Estimates, from a fitted model

# ML-estimated band gap E_g [electron volts]; ML-estimated Debye temperature [K]; ML-estimated thermal conductivity [W/(m K)]
LiGa0.97Al0.03Ge2Se6, 2.50 219 1.17
Y0.25Al0.75N [P63mc], 4.42 664 7.0
BaIn2SnSe6 [R3], 1.79 177 0.53
PtSeS, 0.85 225 15.4
Pb0.08Sn0.9Se0.1Te0.92 [Fm-3m], 0.14 194 1.67
La1.9Nd0.1CdS4, 2.50 255 1.28
Lu0.4Yb0.6VO4, 3.66 417 4.47
Ba5Na3Ag2Sb2P3, 1.03 210 0.86
KTaTiO5, 3.41 426 2.13
Sr4Cu3SeCl4O7, 2.07 291 1.55
Dy0.05Sr0.95MnO3, 2.25 503 2.97
SnS1.3Se0.7, 1.75 208 3.76
Zn0.93Cd0.07S, 3.46 331 8.1
RbInTe2.55P0.45O8, 4.00 254 1.08
CdO0.83F0.17 [Fm-3m], 2.75 314 4.12
Rb3Nb2S11F, 2.04 198 0.87
La4Eu2MoSe2S8, 1.34 255 1.01
BCuSe0.04Te0.96O, 1.83 245 3.69
K6.8H1.2C6N2O, 3.42 235 1.42
La3SbBr2O5, 3.72 261 1.64
WSe0.14S1.86, 2.00 263 59
Si0.2Ge0.8O2, 5.52 422 6.4
Hf2MnSb2S8, 1.31 236 1.09
CaMnH9, 2.84 527 2.85